Learned estimates of DFT results for possibly hypothetical materials (not calculations):

## MgY2Ge2 (#127)
ML-r2SCAN results
absorption of a small sphere in water (700 to 1350 nm): 4.51 μm²/μm³

## PtPdZr (#107)
ML-r2SCAN results
absorption of a small sphere in water (700 to 1350 nm): 7.65 μm²/μm³

## Ca2LaRh2Pd2 (R-3m)
ML-r2SCAN results
absorption of a small sphere in water (700 to 1350 nm): 5.43 μm²/μm³

## Ta3Li8K (R3m)
ML-r2SCAN results
absorption of a small sphere in water (700 to 1350 nm): 5.38 μm²/μm³

## InAu3Ca2 (#8)
ML-r2SCAN results
absorption of a small sphere in water (700 to 1350 nm): 6.16 μm²/μm³

## Cu5Y2Si3 (#72)
ML-r2SCAN results
absorption of a small sphere in water (700 to 1350 nm): 5.54 μm²/μm³

## Ni10Al8Th (#38)
ML-r2SCAN results
absorption of a small sphere in water (700 to 1350 nm): 5.50 μm²/μm³

## Pd2SnCa2 (#12)
ML-r2SCAN results
absorption of a small sphere in water (700 to 1350 nm): 6.47 μm²/μm³

## Rh6As5 (#12)
ML-r2SCAN+rVV10 results
absorption of a small sphere in water (700 to 1350 nm): 4.52 μm²/μm³

## Al5Pd4La2 (#69)
ML-r2SCAN results
absorption of a small sphere in water (700 to 1350 nm): 6.22 μm²/μm³

## SrY3Pd8 (R3m)
ML-r2SCAN results
absorption of a small sphere in water (700 to 1350 nm): 4.82 μm²/μm³

## Cu4AlYLaGe3 (#164)
ML-r2SCAN results
absorption of a small sphere in water (700 to 1350 nm): 6.86 μm²/μm³